# Properties predicted by machine learning for possibly hypothetical materials

Compound & Space group & Case & Theory & Remark & Result \\
\hline
(100) ScLaSi₂ surface & Cmcm & - & ML-r²SCAN & - & surface energy per unit area 1.3 J/m^2 \\
melt-quenched amorphous aluminum scandium hafnium oxynitride (Al₀.₆₄Sc₀.₂₅Hf₀.₁₁O₁.₂₇N₀.₁₉) & - & - & ML-r²SCAN with HSE06's shift & a learned potential made the glass; this method failed a lab check & estimated Tauc-plot optical bandgap 4.8 eV \\
BaAuO2 & P4/mmm & - & ML-r²SCAN & - & estimated band gap 0.0 eV \\
K3(SiO3)F & R-3c & O vacancy & ML-HSE06 & further charges may be stable & E(+1/0) - E_VBM 2.5 eV \\
LaNiPt2Al4 & R-3m & - & ML-r²SCAN & - & shear modulus μ 60 GPa \\
non-crystalline Ta0.63Al0.25Ba0.12Ox & - & - & ML-r²SCAN & a learned potential made the glass & zero-frequency dielectric constant 15 \\
Al₈Ga₅Co₂Mo₂ & F4̄3m & - & ML-r²SCAN & - & formation enthalpy -0.2 eV atom⁻¹ \\
junction between BaSn₀.₂₅Ti₀.₇₅O₃ and Na₀.₅Ag₀.₅TaO₃ (substrate: SrGeO₃(001)) & - & - & an ML model of a dielectric-dependent hybrid with spin–orbit coupling & this method failed a lab check & VBO (BaSn₀.₂₅Ti₀.₇₅O₃ − Na₀.₅Ag₀.₅TaO₃) -0.5 eV \\